Surrogate-model predictions

According to ML-r2SCAN+rVV10, TaSi2(0001)/Ni3S2(01-12) has an ideal work of separation of 3.56 J/m2.

According to ML-r2SCAN+rVV10, NiSb(10-10)/SrTiO3(100) (remark: this method failed a lab check: work of separation) has an ideal work of separation of 0.64 J/m2.